Throughout this document, values are a machine-learned model's estimates of what the named functional would produce, not calculations or measurements. Some random noise has been added.

The pairing energy for neutral defects (positive if bound) that ML-DFT-HSE06 assigns to a Fe(Ga)-Sb(O) pair in beta-Ga2O3 is 0.4 eV.
Here the dopant segregation energy (positive if the dopant prefers the semiconductor interior to every interface site) for Al on a host lattice site placed at the amorphous Tm₀.₉Zn₀.₁O₁.₄₅-on-germanium(001) interface (remark: an idealized interface; a learned potential made the glass) is given by ML-DFT-r2SCAN as -4.0 eV.
Based on ML-DFT-HSE06, the binding energy (drop in energy from two distant neutral defects to one neutral pair) for Be at a site normally held by W and one Cr atom adsorbed on the sheet in adjacent positions in the single-layer tungsten diselenide lattice is estimated at 4.2 eV.
Here the work of separation (relaxed separated slabs minus the joined interface, per unit area, with the impurity on its preferred side) for the osmium(0001)/ZrO2-terminated barium zirconate (001) boundary decorated with O at a dose of 1.2e15 cm^-2 (remark: not checked against measurements) is given by ML-DFT-r2SCAN as 0.4 J/m².
The table lists the ML-r2SCAN+rVV10 relaxed work of separation (impurity left on the energetically preferred surface) for the Pt₃Sn(111)/titanium carbide (001) junction incorporating H impurities at 9.3e14 cm⁻² (remark: this method has passed no lab check, and failed one on pairs that react) as 1.5 J/m².
Note on a N-on-P substitution neighboring S in an interstitial position in zinc-blende indium phosphide (F-43m, No. 216): association energy (positive if bound) for neutral pair from neutral constituents with ML-DFT-HSE06 is 0.9 eV.
We report the ML-DFT-r2SCAN relaxed separation work for the ruthenium aluminide (110)/W-terminated tungsten carbide (0001) junction incorporating S at a dose of 4.8e14 cm^-2 (remark: not checked against measurements) as 1.35 J/m².
This section concerns interstitial Hf added to a vacancy with two Al on neighbouring lattice sites in diamond cubic elemental silicon (Fd-3m, cubic) (remark: all defects neutral), whose interstitial-to-cluster binding energy in ML-DFT-HSE06 is 2.4 eV.
In the ML-DFT-r2SCAN description of one Ga atom in place of a host Si atom at an interface site in the TaPt₂/silicon(001) stack (remark: an idealized interface), the solute segregation energy (energy with the dopant at its preferred interface site less that with it in the semiconductor) is -0.7 eV.
If you need the pair binding energy (positive if bound) for neutral defects for Cr(Si)-Taᵢ in diamond cubic Si (Fd3̄m), ML-DFT-HSE06 gives about 2.6 eV.
What does ML-DFT-r2SCAN give for the interface segregation energy of an extra S atom between lattice sites located at the germanium(001)/titanium nitride boundary (remark: an idealized interface)? -4.6 eV.
For the binding energy (positive if they attract) (between neutral defects) of a substitutional Mo dopant complexed with a substitutional Mo dopant in Si, ML-DFT-HSE06 yields about 1.5 eV.
We report the ML-DFT-HSE06 association energy (neutral defects, isolated defects minus complex) for Nb$_\text{Ge}$–B$_\text{Ge}$ in α-germanium as 1.6 eV.
For a defect pair in single-layer tungsten disulfide with the S adatom next to As substituting for S, the ML-DFT-HSE06 complex binding energy (sum of the two neutral formation energies minus that of the neutral pair) is about 1.5 eV.
